# Surrogate-model predictions (not calculations)

ML-r2SCAN meta-GGA run on film of BiNb on Al2O3 (remark: a learned potential made the glass; this method failed a lab check) finished: effective work function = 4.4 eV
ML-r2SCAN meta-GGA run on PbTc on amorphous ZrO2 with 7 O/nm² between them (remark: a learned potential made the glass; this method failed a lab check) finished: effective work function = 4.7 eV
ML-r2SCAN meta-GGA run on film of crystalline Zr3HfN4 on SiO2 (remark: a learned potential made the glass; this method failed a lab check) finished: effective work function = 3.5 eV
ML-r2SCAN meta-GGA run on Sr3Al on amorphous SiO2 (remark: a learned potential made the glass; this method failed a lab check) finished: effective work function = 2.9 eV